Machine-learning estimates, not calculations

| Compound | Method | Remark | Result |
|---|---|---|---|
| cubic BaS(100) with a tetragonal ZnSnSb2(100) overlayer | surrogate r²SCAN+rVV10 | - | work per unit area to separate the interface into two free surfaces 0.29 J/m2 |
| R-3m KErS2(10-14) on R-3m KDyS2(10-14) | surrogate r²SCAN+rVV10 | - | work per unit area to separate the interface into two free surfaces 1.13 J/m2 |
| cubic PbS(110) with a tetragonal Ba2ZnN2(001) overlayer | surrogate r²SCAN+rVV10 | - | work per unit area to separate the interface into two free surfaces 0.85 J/m2 |
| cubic TiRu(100) with a cubic ScSe(100) overlayer | surrogate r²SCAN+rVV10 | - | work per unit area to separate the interface into two free surfaces 2.62 J/m2 |
| P63/mcm Hf5Ge3(10-10) on Fm-3m Mg2Si(110) | surrogate r²SCAN+rVV10 | this method failed a lab check: work of separation | work per unit area to separate the interface into two free surfaces 2.73 J/m2 |
| I4/mcm Mo2B(211) on F-43m LiAlSi(110) | surrogate r²SCAN+rVV10 | this method failed a lab check: work of separation | work per unit area to separate the interface into two free surfaces 2.87 J/m2 |
| tetragonal Hf5Te4(110) with a hexagonal NbN(10-11) overlayer | surrogate r²SCAN+rVV10 | - | work per unit area to separate the interface into two free surfaces 2.34 J/m2 |
| cubic Au(100) with a cubic HfN(100) overlayer | surrogate r²SCAN+rVV10 | - | work per unit area to separate the interface into two free surfaces 2.49 J/m2 |
| hexagonal Tc(10-10) with an orthorhombic ZrSi2(001) overlayer | surrogate r²SCAN+rVV10 | - | work per unit area to separate the interface into two free surfaces 3.89 J/m2 |
| P63/mmc Li3As(10-10) on P-3m1 Ag2BaS2(0001) | surrogate r²SCAN+rVV10 | - | work per unit area to separate the interface into two free surfaces 1.19 J/m2 |
| C2/m CoGe(001) on I4/mmm Gd2BiO2(001) | surrogate r²SCAN+rVV10 | - | work per unit area to separate the interface into two free surfaces 2.66 J/m2 |
| interface between Sc(0001) and Ti-terminated 312 MAX-structured Ti3SiC2(0001) | surrogate r²SCAN+rVV10 | this method has passed no lab check, and failed one on pairs that react | reversible work per unit area to separate the interface into two free surfaces 3.12 J/m2 |
| I4/mcm CoSn2(101) on P63/mmc Dy(10-11) | surrogate r²SCAN+rVV10 | - | work per unit area to separate the interface into two free surfaces 2.42 J/m2 |
| AgMg(110) on HfSi(111) (FeB structure) | surrogate r²SCAN+rVV10 | this method has passed no lab check, and failed one on pairs that react | reversible work per unit area to separate the interface into two free surfaces 2.12 J/m2 |
| monoclinic Nb2Se(100) with a monoclinic ZrTe3(001) overlayer | surrogate r²SCAN+rVV10 | - | work per unit area to separate the interface into two free surfaces 0.99 J/m2 |
| cubic ScRh3(100) with an orthorhombic Pd3S(001) overlayer | surrogate r²SCAN+rVV10 | - | work per unit area to separate the interface into two free surfaces 3.37 J/m2 |